Predictions of a model fitted to DFT for real and hypothetical materials

[ML-r2SCANh] In2SiTe in I-42d (remark: without LO-TO splitting): highest zone-center phonon = 373 cm⁻¹
[ML-DFT (r2SCAN)] AgIrS2 in R-3m (remark: without LO-TO splitting): highest zone-center phonon = 422 cm⁻¹
[ML-r2SCAN+U] ZnTl2(PO4)2(OH)2 in P21/c (remark: without LO-TO splitting): highest zone-center phonon = 3480 cm⁻¹
[ML-DFT (r2SCAN)] LaDy3Ge4O14 in R-3m (remark: without LO-TO splitting): highest zone-center phonon = 761 cm⁻¹